# Estimates from a network trained on simulations for real and hypothetical materials

compound, symmetry, case, theory, remark, result
CoFeAc6O2, No. 6, (10-1)-oriented surface, ML-r2SCAN meta-GGA, -, work function 2.4 eV
CdV2O6, R-3m, -, ML-r2SCAN+rVV10, -, mean electron mass 3 m_e
Cu(111) [Fm-3m]/SnWO4(010) [Pnna] interface, -, -, ML-r2SCAN+rVV10 with HSE06 band edges, this method failed a lab check, electron barrier 0.2 eV
amorphous Ga0.68Ta0.12Zn0.11Sn0.09O1.61, -, -, ML-r2SCAN meta-GGA, a learned potential made the glass, static dielectric constant 13